Machine-learning estimates.

With ML-r²SCAN, we obtain for Ba3(ScO3)As (C2/c, no. 15) a F_vib including zero-point energy at 298 K of -17 meV per atom.
With ML-r²SCAN, we obtain for Ag3LiS2 (I4_132, no. 214) a F_vib including zero-point energy at 298 K of -44 meV per atom.
Calculations on Ti2Pd2GaBi (I-42d, no. 122) with ML-r²SCAN yield a F_vib including zero-point energy at 298 K of -24 meV per atom.
With ML-r²SCAN, we obtain for ordered MgSn0.5Si0.5N2 (Pmn2_1, no. 31) a F_vib including zero-point energy at 298 K of 69 meV per atom.
Calculations on RbFeO2N5 (Cc, no. 9) with ML-r²SCAN yield a F_vib including zero-point energy at 298 K of 52 meV per atom.
With ML-r²SCAN, we obtain for SrHg2O2Cl2 (P-1) a F_vib including zero-point energy at 298 K of -26 meV per atom.
With ML-r²SCAN, we obtain for K3Zn4Br6F6 (Im-3, no. 204) a F_vib including zero-point energy at 298 K of -35 meV per atom.
With ML-r²SCAN, we obtain for LiBi3S5 (C2/m) a F_vib including zero-point energy at 298 K of -35 meV per atom.
With ML-r²SCAN+rVV10, we obtain for NaCl-type NaH a F_vib including zero-point energy at 298 K of 58 meV per atom.
With ML-r²SCAN+rVV10, we obtain for Ba6RhSe5 (C2/m, no. 12) a F_vib including zero-point energy at 298 K of -66 meV per atom.
With ML-r²SCAN+rVV10, we obtain for Rb3Mg2Cl7 (I4/mmm, no. 139) a F_vib including zero-point energy at 298 K of -38 meV per atom.
With ML-r²SCAN, we obtain for τ-Ni20Al3B6 a F_vib including zero-point energy at 298 K of 23 meV per atom.
With ML-r²SCAN, we obtain for Sc2BiInO7 (Imma, no. 74) a F_vib including zero-point energy at 298 K of 36 meV per atom.
With ML-r²SCAN, we obtain for Al7Zn2Cu12Ru (R3, no. 146) a F_vib including zero-point energy at 298 K of -11 meV per atom.
Calculations on Sr4SbAsO (I4mm, no. 107) with ML-r²SCAN+rVV10 yield a F_vib including zero-point energy at 298 K of -40 meV per atom.
With ML-r²SCAN+U, we obtain for Co2CrNbO6 (R3, no. 146) a F_vib including zero-point energy at 298 K of 46 meV per atom.
With ML-r²SCAN, we obtain for V6Al2N (Fm-3m, no. 225) a F_vib including zero-point energy at 298 K of 25 meV per atom.
With ML-r²SCAN, we obtain for CdPdS3 (C2/m, no. 12) a F_vib including zero-point energy at 298 K of -12 meV per atom.
Calculations on MnCrPtSe4 (Cm, no. 8) with ML-r²SCAN yield a F_vib including zero-point energy at 298 K of -27 meV per atom.
Calculations on ordered MgTa1.5Nb0.5O6 (C2/c, no. 15) with ML-r²SCAN yield a F_vib including zero-point energy at 298 K of 47 meV per atom.
With ML-r²SCAN+rVV10, we obtain for RaLa2MnSe5 (I4/mcm, no. 140) a F_vib including zero-point energy at 298 K of -53 meV per atom.
Calculations on K3RbFe2F10 (Cm) with ML-r²SCAN+U yield a F_vib including zero-point energy at 298 K of -5 meV per atom.
With ML-r²SCAN+rVV10, we obtain for ordered Ba0.75Ca0.25S (Cmmm, no. 65) a F_vib including zero-point energy at 298 K of -33 meV per atom.
Calculations on HfMg2ZrBi4O12 (P-1) with ML-r²SCAN yield a F_vib including zero-point energy at 298 K of 19 meV per atom.
With ML-r²SCAN+rVV10, we obtain for ordered Hg0.5Mg0.5Te (R3m, no. 160) a F_vib including zero-point energy at 298 K of -63 meV per atom.
Calculations on AgMnP (Pnma, no. 62) with ML-r²SCAN yield a F_vib including zero-point energy at 298 K of -27 meV per atom.
With ML-r²SCAN, we obtain for Hf3Zn3C (Fd-3m, no. 227) a F_vib including zero-point energy at 298 K of -14 meV per atom.
With ML-r²SCAN+rVV10, we obtain for BiSb7S12 (P21/m) a F_vib including zero-point energy at 298 K of -29 meV per atom.
With ML-r²SCAN, we obtain for In3FeAlS7 (P63) a F_vib including zero-point energy at 298 K of -10 meV per atom.
With ML-r²SCAN, we obtain for Y2ScInS6 (R3, no. 146) a F_vib including zero-point energy at 298 K of -12 meV per atom.
Calculations on Sr2BiVO6 (Cmc2_1, no. 36) with ML-r²SCAN yield a F_vib including zero-point energy at 298 K of 21 meV per atom.
With ML-r²SCAN, we obtain for Hf3Mg6InAsO15 (C2/m, no. 12) a F_vib including zero-point energy at 298 K of 44 meV per atom.